{"formula": "interface of BaHfxTi1−xO3 (x = 0.75) with SrZrxSn1−xO3 (x = 0.25), strained to SrTiO3 (001)", "xc": "an ML model of a dielectric-dependent hybrid + spin-orbit coupling", "remark": "this method failed a lab check", "valence band offset (BaHf0.75Ti0.25O3 relative to SrZr0.25Sn0.75O3) [eV]": 0.51}
{"formula": "monolayer ZrSe3 on Ti2CCl2", "xc": "ML-r²SCAN+rVV10", "work per unit area to rigidly separate the interface [J m⁻²]": 0.29}
{"formula": "BaZnTe2O7", "sg": "#40", "case": "N_O, under the most favorable growth conditions for the defect", "xc": "ML-r²SCAN with HSE06 band edges", "remark": "further charges may be stable", "midgap formation energy [eV]": 3.80}
{"formula": "PbMgNiO4", "sg": "#74", "xc": "ML-r²SCAN", "r2SCAN electronic dielectric constant": 4.73}
{"formula": "Tl2PbI4", "sg": "#65", "xc": "ML-HSE", "estimated E_g [eV]": 2.59}
{"formula": "K3AsO4", "sg": "#121", "case": "neutral v_O, O-rich", "xc": "ML-r²SCAN+U", "formation energy E_f [eV]": 3.03}
{"formula": "GeMo2O5", "sg": "#63", "case": "neutral v_Ge, Ge-rich", "xc": "ML-r²SCAN+U", "formation energy E_f [eV]": 2.42}
{"formula": "crystalline RuZrC2 on amorphous Al2O3 with 7 O/nm² between them", "xc": "ML-r²SCAN", "remark": "a learned potential made the glass; this method failed a lab check", "effective work function (EWF) [eV]": 4.58}